Approximate values from a learned model for real and hypothetical materials (not simulated directly).

ML-DFT-r2SCAN run on La5 Te6 (C2/m) finished: plasma energy in r2SCAN = 3.20 eV
ML-DFT-r2SCAN run on Mn1 Pt2 Rh1 (P4/mmm) finished: plasma frequency = 5.46 eV
ML-DFT-r2SCAN run on Ir4 Ni4 Pd3 (Immm) finished: plasma frequency = 4.46 eV
ML-DFT-r2SCAN run on Sr2PdMg6Al (R-3m) finished: plasma frequency = 3.37 eV
ML-DFT-r2SCAN run on ZrTa2W (P4/mmm) finished: plasma frequency = 6.09 eV
ML-DFT-r2SCAN run on Ba1 Cd7 Cu5 (Imm2) finished: plasma frequency = 4.50 eV
ML-DFT-r2SCAN run on Al1 Ga1 Nb4 (R3m) finished: plasma frequency = 3.61 eV
ML-DFT-r2SCAN run on Ga1 Pt4 Sc2 Si1 (Amm2) finished: plasma frequency = 3.64 eV